orthorhombic ZrCo12Ag2PtAu2 (011) surface (Immm, orthorhombic) | ML-r2SCAN | surface energy 1.7 J m-2
monoclinic C2H5N9O (10-1) surface (P2_1/c, monoclinic) | ML-r2SCAN+rVV10 | surface energy 0.2 J m-2
monoclinic Ba2Ca2NiMnNb2O12 (010) surface (Cc, monoclinic) | ML-r2SCAN | surface energy 1.2 J m-2
orthorhombic Y2Fe5Si5 (110) surface (Cmme, orthorhombic) | ML-r2SCAN | surface energy 1.9 J m-2
trigonal SnAsTeSeI (0001) surface (P321, trigonal) | ML-r2SCAN+rVV10 | surface energy 0.1 J m-2
monoclinic Fe2TeSeS (33-1) surface (Cc, monoclinic) | ML-r2SCAN | surface energy 0.3 J m-2
Y2HgSe4 (R-3m), (0001) surface | ML-r2SCAN+rVV10 | surface energy 0.1 J m-2
LiCa2AlGe2 (Pnma), (100) surface | ML-r2SCAN | surface energy 0.9 J m-2
hexagonal CeNi5In (0001) surface (P6_3/mmc, hexagonal) | ML-r2SCAN | surface energy 1.6 J m-2
LaRuIn2 (Fm-3m), (210) surface | ML-PBEsol | surface energy 0.8 J m-2
tetragonal Mg2CdZnSe4 (110) surface (I-42m, tetragonal) | ML-r2SCAN | surface energy 0.5 J m-2
monoclinic Cs6InGaSb4 (001) surface (P2_1/m, monoclinic) | ML-r2SCAN+rVV10 | surface energy 0.2 J m-2